Estimated by a model fitted to DFT

## ZrTe2(0001)/Ti3AlN(110)
ML-r2SCAN+rVV10 results
work of separation W_sep: 2.1 J/m2

## I4/mmm Gd2BiO2(001) on Fm-3m La(111)
ML-r2SCAN+rVV10 results
work of separation W_sep: 2.48 J/m2

## CoSi(110)/DyH2(110)
ML-r2SCAN+rVV10 results
work of separation W_sep: 1.97 J/m2

## Hf(10-10)/BaZnOS(110)
ML-r2SCAN+rVV10 results
remark: this method failed a lab check: work of separation
work of separation W_sep: 3.1 J/m2

## BaS3(001)/HfGeO4(001)
ML-r2SCAN+rVV10 results
work of separation W_sep: 0.59 J/m2

## Ni3Ge(111)/NiSb(0001)
ML-r2SCAN+rVV10 results
work of separation W_sep: 3.45 J/m2

## F-43m CdTe(110) on Fm-3m SnTe(100)
ML-r2SCAN+rVV10 results
work of separation W_sep: 0.44 J/m2

## Pd(001)/MnP-type PtSi(210)
ML-r2SCAN+rVV10 results
remark: this method has passed no lab check, and failed one on pairs that react
work of separation W_sep: 3.49 J/m2

## SrAgP(10-12)/LaCuO2(11-20)
ML-r2SCAN+rVV10 results
work of separation W_sep: 0.96 J/m2

## SrTe(100)/4H SiC(11-20)
ML-r2SCAN+rVV10 results
work of separation W_sep: 0.74 J/m2

## ZnGa2O4(111)/CsBr(110)
ML-r2SCAN+rVV10 results
work of separation W_sep: 1.03 J/m2

## R-3m CuRhO2(10-14) on Pnma PbCl2(100)
ML-r2SCAN+rVV10 results
work of separation W_sep: 0.78 J/m2